Properties predicted by machine learning (not calculations)

Task: estimate the ML-r2SCAN result for a Rh16SnCo4Ta(10-10) slab (P3m1).
Answer: electron work function 4.72 eV

Q: What does ML-r²SCAN+U give for a Co3LaO6(110) slab (Cmcm) (from the bulk band edges)?
A: The ionization potential (IP) is 5.47 eV.

Q: What does ML-r²SCAN with HSE06 band edges give for Na on S's site in Na8As2S (C2/m) (in the growth that favours it most) (remark: further charges may be stable)?
A: The energy of defect formation with the Fermi level at the gap centre is 0.50 eV.

Q: What does ML-r2SCAN give for the (310) surface of Ca4Se3 (Pm-3m)?
A: The electron work function is 2.59 eV.